Surrogate-model predictions

{"compound": "cubic Li2S(110) with a monoclinic Al2O3(100) overlayer", "method": "ML-r²SCAN+rVV10", "interface separation energy [J/m²]": 0.69}
{"compound": "InSe(0001) (P63/mmc) with an orthorhombic PbBr2(100) overlayer", "method": "ML-r²SCAN+rVV10", "interface separation energy [J/m²]": 0.14}